formula; symmetry; case; theory; ionisation energy [eV]
BaZn₂Cl₆ (barium zinc chloride); P3̄1m, no. 162; (112̄0)-oriented surface, from the bulk band edges; ML-HSE06 hybrid DFT; 8.30
RbSH; I4/m; (101) surface, from the bulk band edges; ML-r²SCAN+rVV10; 4.77
Sb8Se3SO24; I4122; (110) surface, from the bulk band edges; ML-HSE06 hybrid DFT; 7.08
La₂Sn₂O₅ (lanthanum tin oxide); Cmme, no. 67; (0 0 1)-oriented surface, from the bulk band edges; ML-HSE06 hybrid DFT; 4.99
PdTiO3; Cmmm; (110) surface, from the bulk band edges; ML-r²SCAN+U; 5.45
Sr₂PtH₆ (strontium platinum hydride); I4/mmm, no. 139; (1 0 0)-oriented surface, from the bulk band edges; ML-HSE06 hybrid DFT; 5.14
(0 1 1)-oriented Ba₉ScCo₄Bi₃O₂₁ surface; Pm, no. 6; from the bulk band edges; ML-r²SCAN+U; 3.91
SrCaO₂ (strontium calcium oxide); R3̄m, no. 166; (101̄4)-oriented surface, from the bulk band edges; ML-r2SCAN meta-GGA; 4.10
(1 1 0)-oriented Rb₄Au₂BrCl surface; P2/m, no. 10; from the bulk band edges; ML-HSE06 hybrid DFT; 4.82
SrMn₂O₃ (strontium manganese oxide); P3̄m1, no. 164; (0001)-oriented surface, from the bulk band edges; ML-r2SCAN meta-GGA; 3.03
KUS₃ (potassium uranium sulfide); Cmcm, no. 63; (1 1 1)-oriented surface, from the bulk band edges; ML-HSE06 hybrid DFT; 5.82
BaMoO₃ (barium molybdenum oxide); P1̄, no. 2; (1 0 1̄)-oriented surface, from the bulk band edges; ML-HSE06 hybrid DFT; 3.39
BeCuSi4O10; P4/ncc; (001) surface, from the bulk band edges; ML-HSE06 hybrid DFT; 8.45
(101̄2)-oriented CdI2-type MnI₂ surface; -; from the bulk band edges; ML-HSE06 hybrid DFT; 6.69
Sn2H3ZrPO3Br2; P-1; (01-1) surface, from the bulk band edges; ML-HSE06 hybrid DFT; 6.26
LaInO₃ (lanthanum indium oxide); Pnma, no. 62; (0 0 1)-oriented surface, from the bulk band edges; ML-r2SCAN meta-GGA; 5.71
Sr2CuTaO6; P-4; (110) surface, from the bulk band edges; ML-r²SCAN+U; 5.52
(1 0 0)-oriented ClO₂F surface; P2₁2₁2₁, no. 19; from the bulk band edges; ML-HSE06 hybrid DFT; 9.32
In₂AlAs₃ (indium aluminum arsenide); I4̄m2, no. 119; (1 0 0)-oriented surface, from the bulk band edges; ML-r²SCAN+rVV10; 5.21
Sr6Rh5O15; R32; (11-26) surface, from the bulk band edges; ML-r2SCAN meta-GGA; 3.94
(0 4 1)-oriented Mg₃GePt₂O₉ surface; Cmcm, no. 63; from the bulk band edges; ML-HSE06 hybrid DFT; 7.53
Sr3Sn2O7; Cmc21; (010) surface, from the bulk band edges; ML-r2SCAN meta-GGA; 4.78
BiCrF₆ (bismuth chromium fluoride); R3̄, no. 148; (101̄1)-oriented surface, from the bulk band edges; ML-HSE06 hybrid DFT; 8.24
(1 0 1)-oriented Sr₃SiO₅ surface; I4/mcm, no. 140; from the bulk band edges; ML-r2SCAN meta-GGA; 4.91
Cu2GeS3; Cc; (010) surface, from the bulk band edges; ML-r²SCAN+rVV10; 5.15
(1 1 1)-oriented spinel MgAl₂S₄ surface; -; from the bulk band edges; ML-HSE06 hybrid DFT; 6.52
(0 1 0)-oriented V₂Zn₂O₃F₅ surface; Fdd2, no. 43; from the bulk band edges; ML-r²SCAN+U; 6.29
Zn3SiO4F2; Pnma; (010) surface, from the bulk band edges; ML-HSE06 hybrid DFT; 8.59
Tl3In3Se10; P-1; (011) surface, from the bulk band edges; ML-HSE06 hybrid DFT; 5.27
(112̄0)-oriented HgGa₄As₄S surface; R3m, no. 160; from the bulk band edges; ML-r²SCAN+rVV10; 5.20
LiYTe2; R-3m; (01-12) surface, from the bulk band edges; ML-r²SCAN+rVV10; 5.39
MgHg₃S₄ (magnesium mercury sulfide); P4₂/nnm, no. 134; (1 0 0)-oriented surface, from the bulk band edges; ML-HSE06 hybrid DFT; 6.31